Sr on Na's site in Na3BP2 [P21/c] was studied in ML-HSE (remark: further charges may be stable), where its (0/−1) level relative to the valence band maximum equals 2.38 eV.
Within ML-r2SCAN with HSE06 band edges, Sr on Ge's site in BaGeF6 [R-3m] (remark: further charges may be stable) is found to have a (0/−1) level relative to the valence band maximum of 2.61 eV.